Machine-learning estimates, not calculations

formula; symmetry; case; theory; result
quartz-type GeO2; -; Cl interstitial paired with substitutional Cl on the O site at nearest-neighbour distance; estimated HSE06; charge-neutral pair binding energy 3.13 eV
θ-Al2O3; -; nearest-neighbour configuration of one Mg atom in place of a host Al atom and Mg at a site normally held by Al; ML-estimated HSE06; binding energy for all-neutral constituents 0.42 eV
zinc-blende InP; F-43m; Fe occupying one In site immediately neighbouring Nb substituting for In; ML-estimated HSE06; fixed-charge binding energy for Fe_In(-1) + Nb_In(0) → Fe_In–Nb_In(-1) 0.1 eV
Hf0.5Zr0.5O2 in hafnia's polar orthorhombic form, with Hf and Zr in alternate (001) planes; -; nearest-neighbor pair of a W_Hf substitution and scandium on the zirconium site; surrogate HSE06; energy gain upon Sc_Zr(-1) + W_Hf(-4) → Sc_Zr–W_Hf(-5) -0.36 eV